Estimates from a network trained on simulations

Formula; Space group; System; Theory; Remark; Result
a-Ga–Si–Te (36 at.% Ga, 27 at.% Si and 37 at.% Te); -; -; ML-r2SCAN+D3; a learned potential made the glass; formation energy per atom (ΔEf) -0.15 eV per atom
rhombohedral AgCuFeCrO4; R3m, rhombohedral; -; ML-PBEsol+U; -; total (electronic + ionic) dielectric constant 13.7
SmPt3Ga2; P6/mmm; -; ML-r2SCAN; -; formation energy from the elements -0.99 eV per atom
In0.25Ga0.75As/In0.25Al0.1875Ga0.5625P on GaP(001); -; -; ML-HSE06+SOC; this method failed a lab check; valence band step from In0.25Al0.1875Ga0.5625P to In0.25Ga0.75As 0.81 eV
rhombohedral Ag6TcBr12; R-3, rhombohedral; -; ML-HSE06; -; estimated E_gap 0.00 eV
a-SiMgOx (Si:Mg = 97:3); -; -; an ML model of a learned potential; -; mass density 2.19 g cm⁻³
1L-ZrSe3 on a Pt(111) electrode; -; -; ML-r2SCAN+rVV10 with HSE06 band edges; this method failed a lab check; n-type barrier height 0.33 eV
LaAl0.75Ga0.25O3/LaScO3 on NaSbO3(001); -; -; an ML model of a dielectric-dependent hybrid+SOC; this method failed a lab check; conduction band step from LaAl0.75Ga0.25O3 to LaScO3 0.47 eV
β-(AlxGa1−x)2O3 (x = 0.125)/β-Al0.75In0.5Ga0.75O3, strained to β-Al0.5In0.25Ga1.25O3 (001); -; -; an ML model of a dielectric-dependent hybrid+SOC; this method failed a lab check; conduction band step from β-Al0.25Ga1.75O3 to β-Al0.75In0.5Ga0.75O3 -0.09 eV
CsRbTl2Te5S5; Cm; -; ML-r2SCAN+rVV10; -; effective mass of a hole (m*h) 0.73 mₑ
rhombohedral Y3Lu3In2SiC; R-3m, rhombohedral; -; ML-r2SCAN; -; B0 74 GPa
KTaO3/CaxPb1−xSnO3 (x = 0.5), strained to SrZr0.5Hf0.5O3 (001); -; -; an ML model of a dielectric-dependent hybrid+SOC; this method failed a lab check; conduction band step from KTaO3 to Ca0.5Pb0.5SnO3 0.09 eV
La3Zr12As19; I4mm; -; ML-r2SCAN; -; formation energy from the elements -1.25 eV per atom
monoclinic SiAs2O7; C2/c, monoclinic; substitutional bismuth impurity at the silicon site, in the growth that favours it most; ML-r2SCAN with HSE06 band edges; further charges may be stable; formation energy with the Fermi level at midgap 2.77 eV
trigonal Cu3V4S8; P-3m1, trigonal; (0001)-oriented surface; ML-r2SCAN; -; work function Φ 4.69 eV
P4/mmm TiAl(110) on Pmn21 Cu3AsS4(010); -; -; ML-r2SCAN+rVV10 with HSE06 band edges; this method failed a lab check; n-type barrier height 0.42 eV
trigonal LaZrTaO6; P-31c, trigonal; -; ML-r2SCAN; -; effective mass of a hole (m*h) 2.49 mₑ
1L-MoSSe (S side down) on an Au(110) electrode; -; -; ML-r2SCAN+rVV10 with HSE06 band edges; this method failed a lab check; n-type barrier height 0.38 eV
rhombohedral Sr3La4O9; R3, rhombohedral; (11-20)-oriented surface; ML-r2SCAN; -; IP 3.82 eV
Ru; P63/mmc; dilute Ag solute; ML-r2SCAN+rVV10; -; E_sol relative to the pure solute element 1.99 eV
tetragonal YAg2B2C; I4/mmm, tetragonal; (213)-oriented surface; ML-r2SCAN; -; work function Φ 3.58 eV
triclinic TaSbO5; P-1, triclinic; -; ML-r2SCAN, quasi-harmonic to first order; -; r2SCAN-calculated average linear thermal expansivity at T = 300 K 3.3 ppm/°C
β-AlGaO3/β-(AlxGa1−x)2O3 (x = 0.75), strained to β-Al0.5In0.5GaO3 (−201); -; -; an ML model of a dielectric-dependent hybrid+SOC; this method failed a lab check; conduction band step from β-AlGaO3 to β-Al1.5Ga0.5O3 0.36 eV
HgCdAsBr (2L); -; -; ML-r2SCAN+rVV10; this method failed a lab check; separation energy per unit area 0.356 J m-2
monoclinic LaSbS; P21/m, monoclinic; (100)-oriented surface; ML-r2SCAN+rVV10; -; work function Φ 4.31 eV
Fm-3m ThO2(111) on P-3m1 MgAl2C2(0001); -; -; ML-r2SCAN+rVV10; this method failed a lab check; work of separation per unit area 0.99 J m-2
a-In0.44W0.24Ga0.19Al0.13Ox; -; -; ML-r2SCAN+rVV10; a learned potential made the glass; mass density 6.18 g cm⁻³
monoclinic Sr3AsAuO10; P2/c, monoclinic; -; ML-r2SCAN+D4; -; total (electronic + ionic) dielectric constant 10.5
cubic YSn3; Pm-3m, cubic; neutral tin vacancy, Sn-rich; ML-r2SCAN; -; ΔEf -0.07 eV
monoclinic Hf5Sc3Pa2W9C19; P21/c, monoclinic; (100)-oriented surface; ML-r2SCAN; -; surface energy σ 2.08 J m-2
bcc Ti; -; dilute Zn solute; ML-r2SCAN; -; E_sol relative to the pure solute element -0.38 eV
In2GaAsSe3; Cm; (31-1) surface; ML-r2SCAN+rVV10; -; surface energy σ 0.57 J m-2